Surrogate-model predictions

We ran estimated HSE06 on a vacant O site neighboring a Ga self-interstitial in β-gallia in C2/m and found that its binding energy (positive if they attract) (v_O(0) + Ga_i(+3) → v_O–Ga_i(+3)) is 1.1 eV.
When Zn on Ge's site next to interstitial vanadium (V, which isn't a vacancy) in diamond-cubic Ge in Fd-3m is calculated with estimated HSE06, the binding energy (positive if they attract) (Zn_Ge(-2) + vanadium_i(+2) → Zn_Ge–vanadium_i(0)) is 1.41 eV.
We ran estimated HSE06 on a Sc dopant on an In site neighboring a vacant Ga site in IGZO in P2/m (an ordered alloy) and found that its binding energy (positive if they attract) (Sc_In(0) + v_Ga(0) → Sc_In–v_Ga(0)) is 0.05 eV.
We ran ML-estimated HSE06 on a vacancy of Ge next to interstitial C in zinc-blende SiGe in F-43m (an ordered alloy) and found that its binding energy (positive if they attract) (v_Ge(0) + C_i(0) → v_Ge–C_i(0)) is 3.12 eV.
We ran surrogate HSE06 on an As dopant on a C site neighboring a Ga dopant on a C site in 4H-silicon carbide and found that its binding energy (positive if they attract) (As_C(+1) + Ga_C(0) → As_C–Ga_C(+1)) is 0.12 eV.
We ran ML-HSE06 on a F dopant on an As site neighboring a N dopant on an As site in gallium(III) arsenide and found that its binding energy (positive if they attract) (F_As(0) + N_As(0) → F_As–N_As(0)) is 0.5 eV.
We ran ML-HSE06 on an I dopant on an O site neighboring an In dopant on a Zr site in ordered Hf0.5Zr0.5O2 in Pc (an ordered alloy) and found that its binding energy (positive if they attract) (between neutral defects) is 5.01 eV.
We ran ML-estimated HSE06 on a Ba dopant on a Hf site neighboring a Sr dopant on a Hf site in monoclinic hafnium dioxide in P21/c and found that its binding energy (positive if they attract) (Ba_Hf(0) + Sr_Hf(-2) → Ba_Hf–Sr_Hf(-2)) is 1.03 eV.